Surrogate-model predictions

At the ML-r2SCAN+rVV10 level, P63/mmc V2AlC(0001) on Pbca HfO2(010) (remark: this method failed a lab check: work of separation) shows a W_sep of 2.84 J m⁻².

According to ML-r2SCAN+rVV10, cubic HoTe (100) on orthorhombic Cr₃C₂ (101) has a W_sep of 2.29 J m⁻².

According to ML-r2SCAN+rVV10, Pm-3m PrMg(100) on I41/amd YSi2(101) has a W_sep of 2.47 J m⁻².

At the ML-r2SCAN+rVV10 level, cubic CsCl (100) on tetragonal BaCu₂O₂ (001) shows a W_sep of 0.66 J m⁻².

According to ML-r2SCAN+rVV10, cubic YSe (100) on rhombohedral Ba₃Nb₂O₈ (011̄2) (remark: this method failed a lab check: work of separation) has a W_sep of 0.93 J m⁻².

At the ML-r2SCAN+rVV10 level, tetragonal Ta₂Se (001) on cubic SrMg (110) shows a W_sep of 1.02 J m⁻².

According to ML-r2SCAN+rVV10, orthorhombic WP₂ (010) on hexagonal Ti₃Al (101̄0) has a W_sep of 3.59 J m⁻².

At the ML-r2SCAN+rVV10 level, Im-3m Na(110) on P-3m1 SrZn2P2(0001) (remark: this method failed a lab check: work of separation) shows a W_sep of 0.72 J m⁻².